Machine-learning estimates, not calculations

Pt3Si (11-1) [C2/m] on an As (0001) [R-3m] substrate | ML-r²SCAN+rVV10 | work of interfacial separation 1.55 J/m^2
La2O2Se (01-11) [P-3m1] on a Na2Se (111) [Fm-3m] substrate | ML-r²SCAN+rVV10 | work of interfacial separation 0.37 J/m^2
Pm-3m Ni3Ge(100) on P4/nmm InBi(001) | ML-r²SCAN+rVV10 | work of interfacial separation 1.89 J/m^2
Im-3m W(110) on Fm-3m Co2MnAl(100) | ML-r²SCAN+rVV10 | work of interfacial separation 5.19 J/m^2